Formula	Space group	Method	Result
TiNiPtMg intermetallic	F-43m, no. 216	ML-r²SCAN	plasma frequency 3.5 eV
PaHSI	R3m, no. 160	ML-r2SCAN+rVV10	plasma frequency 0.6 eV
Mn2PtPd5 intermetallic	I4/mmm, no. 139	ML-r²SCAN	plasma frequency 5.0 eV
LaSmCo2S2O2	Cmce, no. 64	ML-r²SCAN	plasma frequency 1.1 eV
HfSn intermetallic	Pnma, no. 62	ML-r²SCAN	plasma frequency 2.3 eV
iron tin germanide Fe3Sn9Ge	P6_3/mmc, no. 194	ML-r2SCAN, from the Fermi surface	⟨ωp⟩ 3.2 eV
YNi2Al2 intermetallic	I4/mmm, no. 139	ML-r²SCAN	plasma frequency 5.5 eV
La5Zn2Ga3Ni15Ru	Pbam, no. 55	ML-r²SCAN	plasma frequency 2.1 eV
Sc4SnSiC	Cmcm, no. 63	ML-r²SCAN	plasma frequency 1.1 eV
BaMgCr10CuP10	P-3c1, no. 165	ML-r²SCAN	plasma frequency 1.5 eV
ordered HgAs1.5P0.5	Pm, no. 6	ML-r²SCAN	plasma frequency 2.0 eV
strontium iron palladium oxide Sr3Fe2PdO9	P-3m1, no. 164	ML-r2SCAN+U	plasma frequency 1.9 eV